Neural-network predictions for known or invented materials:

a-S0.61In0.39 by ML-r2SCAN with HSE06's shift (remark: a learned potential made the glass; this method failed a lab check) → estimated Eg (Tauc) 1.72 eV
PbI2 monolayer contacted by TaC(100) by ML-r2SCAN+rVV10 → rigid work of separation 0.36 J/m²
ZrGa9In2 in R-3m, neutral Ga vacancy, Ga-rich by ML-DFT (r2SCAN) → E_f 0.01 eV
Pb3GeO5 in P21, monoclinic, Be_Ge center by ML-r2SCAN with HSE06 band edges (remark: further charges may be stable) → (-1/0) thermodynamic transition level above the valence band edge 0.58 eV